Predictions of a model fitted to DFT (not first-principles results)

## Nb$_{6}$PdPt in Pm$\bar{3}$
ML-DFT-r2SCAN results
interband ε2 (1.5 eV): 48

## Ba6Mg3Zn8In4Ga9 in C2/m
ML-DFT-r2SCAN results
interband ε2 (1.5 eV): 28

## Pt$_{8}$Ga$_{2}$Si in C2/m
ML-DFT-r2SCAN results
interband ε2 (1.5 eV): 29

## WVZn4 in F-43m
ML-DFT-r2SCAN results
interband ε2 (1.5 eV): 26

## La$_{3}$Se in Cmmm
ML-r²SCAN+rVV10 results
interband ε2 (1.5 eV): 24

## Ce$_{2}$Pd$_{7}$P$_{4}$ in Pmn2$_{1}$
ML-DFT-r2SCAN results
interband ε2 (1.5 eV): 22

## CaNi$_{2}$CuGa$_{4}$ in R$\bar{3}$m
ML-DFT-r2SCAN results
interband ε2 (1.5 eV): 14

## Cr$_{3}$Fe$_{2}$W$_{3}$C$_{4}$ in P6$_{3}$/mmc
ML-DFT-r2SCAN results
interband ε2 (1.5 eV): 33

## ZrRh$_{2}$SnSb$_{2}$ in P$\bar{4}$2m
ML-r²SCAN+rVV10 results
interband ε2 (1.5 eV): 13

## Tm4AlSi in P4/mcc
ML-DFT-r2SCAN results
interband ε2 (1.5 eV): 20

## La$_{3}$RuCu in P$\bar{1}$
ML-DFT-r2SCAN results
interband ε2 (1.5 eV): 28

## BaNi$_{6}$Ge$_{2}$ in P4/mmm
ML-DFT-r2SCAN results
interband ε2 (1.5 eV): 25

## Hf$_{2}$SiZn in P4/mmm
ML-DFT-r2SCAN results
interband ε2 (1.5 eV): 20

## Ti$_{2}$IrSi in Cmmm
ML-DFT-r2SCAN results
interband ε2 (1.5 eV): 26

## Zn$_{2}$Ga$_{5}$Bi in Pbam
ML-DFT-r2SCAN results
interband ε2 (1.5 eV): 50

## Al4Zn2GaPd4 in Fm-3
ML-DFT-r2SCAN results
interband ε2 (1.5 eV): 25

## Cu$_{3}$Mn$_{5}$ in I4/mmm
ML-DFT-r2SCAN results
interband ε2 (1.5 eV): 21

## Y3Pd3Ga in Cmcm
ML-DFT-r2SCAN results
interband ε2 (1.5 eV): 21

## CGaSc$_{2}$V in P4/mmm, No. 123
ML-DFT-r2SCAN results
interband ε2 (1.5 eV): 18

## NdZn$_{5}$ in P6/mmm
ML-DFT-r2SCAN results
interband ε2 (1.5 eV): 25

## TiNb3V3Mo4 in P4mm
ML-DFT-r2SCAN results
interband ε2 (1.5 eV): 28

## Co6GaGe in P4/mmm
ML-DFT-r2SCAN results
interband ε2 (1.5 eV): 26

## Sr$_{2}$Ni$_{7}$Zn in Fm$\bar{3}$m
ML-DFT-r2SCAN results
interband ε2 (1.5 eV): 25

## CaIr2YSb in P4/nmm
ML-DFT-r2SCAN results
interband ε2 (1.5 eV): 17